Estimated by a model fitted to DFT

compound; functional; remark; result
orthorhombic AuSn4(010)/cubic YSe(100); ML-predicted r2SCAN+rVV10; -; work of separation per unit area 1.28 J m-2
cubic RuAl(100)/rhombohedral SrSn2As2(0001); ML-predicted r2SCAN+rVV10; -; work of separation per unit area 3.45 J m-2
orthorhombic SrSn(010)/hexagonal WN(0001); ML-predicted r2SCAN+rVV10; -; work of separation per unit area 2.66 J m-2
tetragonal Pd4Se(100)/cubic HfRu(111); ML-predicted r2SCAN+rVV10; -; work of separation per unit area 4.9 J m-2
interface between Cu(111) and Mo-ended Mo2B(001) (CuAl2 structure); ML-predicted r2SCAN+rVV10; this method has passed no lab check, and failed one on pairs that react; interface separation energy 4.02 J m-2
cubic YPd3(110)/cubic Cu(100); ML-predicted r2SCAN+rVV10; -; work of separation per unit area 3.18 J m-2
tetragonal YB4(100)/cubic Co2FeAl(111); ML-predicted r2SCAN+rVV10; -; work of separation per unit area 3.82 J m-2
orthorhombic Ta3N5(001)/monoclinic ScTaO4(110); ML-predicted r2SCAN+rVV10; -; work of separation per unit area 2.17 J m-2